crystal & space group & method & remark & minimum lattice thermal conductivity κ$_{min}$ [W/mK] \\
\hline
tetragonal Ba$_2$YS$_3$F & P4/nmm & ML-r²SCAN & - & 0.585 \\
hexagonal ErPtIn & P$\bar{6}$2m & ML-r²SCAN & probably metallic, and in good metals electrons carry most of the heat & 0.513 \\
monoclinic Ba$_3$MnO$_5$ & C2 & ML-r2SCAN+U & - & 0.778 \\
monoclinic C$_{12}$H$_{22}$O$_2$ & P2$_1$ & ML-r2SCAN+rVV10 & - & 1.30 \\
tetragonal Cu$_2$InLaS$_4$ & I$\bar{4}$2m & ML-r2SCAN+rVV10 & - & 0.647 \\
monoclinic Al$_3$Ba$_2$O$_7$ & Cc & ML-r2SCAN+U & - & 1.00 \\
tetragonal Zr$_2$RuO & P4/mmm & ML-r²SCAN & probably metallic, and in good metals electrons carry most of the heat & 1.14 \\
orthorhombic Hf$_2$AlNi$_3$ & Amm2 & ML-r²SCAN & probably metallic, and in good metals electrons carry most of the heat & 0.94 \\
orthorhombic Mo$_3$C$_2$ & Cmmm & ML-r²SCAN & probably metallic, and in good metals electrons carry most of the heat & 1.73 \\
orthorhombic BaCaNb$_2$V$_{10}$O$_{23}$ & Imm2 & ML-r2SCAN+U & - & 1.65 \\
triclinic V$_3$Sb(AsO$_4$)$_6$ & P1 & ML-r²SCAN & - & 1.11 \\
orthorhombic LaCoPtAl$_5$ & Imm2 & ML-r²SCAN & probably metallic, and in good metals electrons carry most of the heat & 0.96 \\
tetragonal Y$_2$Ni$_3$RhSc$_4$ & P$\bar{4}$m2 & ML-r²SCAN & probably metallic, and in good metals electrons carry most of the heat & 0.694 \\
monoclinic RbHSO$_4$ (rubidium hydrogen sulfate) & P2$_1$/c & ML-r²SCAN & - & 0.635 \\
triclinic (NH$_4$)$_2$In$_2$B$_2$P$_4$O$_{16}$(OH)$_2$ & P$\bar{1}$ & ML-r²SCAN & - & 1.49 \\
tetragonal Y$_2$CoPd$_3$Si$_4$ & P$\bar{4}$m2 & ML-r²SCAN & probably metallic, and in good metals electrons carry most of the heat & 1.00 \\
ErMnO3 & Pc & ML-r2SCAN+U & - & 1.35 \\
tetragonal In$_8$Ni$_7$As$_{16}$Rh$_8$I & P4/nmm & ML-r²SCAN & probably metallic, and in good metals electrons carry most of the heat & 0.716 \\
tetragonal La$_2$Cu$_3$Ga$_4$Zn & P$\bar{4}$m2 & ML-r²SCAN & probably metallic, and in good metals electrons carry most of the heat & 0.760 \\
triclinic ordered Sc$_4$Zn$_{0.5}$Cd$_{0.5}$SeS$_2$ & P1 & ML-r²SCAN & probably metallic, and in good metals electrons carry most of the heat & 0.97 \\
cubic C$_{12}$Ni$_6$Ge & Im$\bar{3}$ & ML-r²SCAN & probably metallic, and in good metals electrons carry most of the heat & 1.90 \\
SrAu3Al7 & P2/c & ML-r²SCAN & probably metallic, and in good metals electrons carry most of the heat & 0.781 \\
CrSb2Se & P21/c & ML-r²SCAN & probably metallic, and in good metals electrons carry most of the heat & 0.449 \\
rhombohedral Ca$_4$Zn$_3$Rh & R$\bar{3}$m & ML-r²SCAN & probably metallic, and in good metals electrons carry most of the heat & 0.600 \\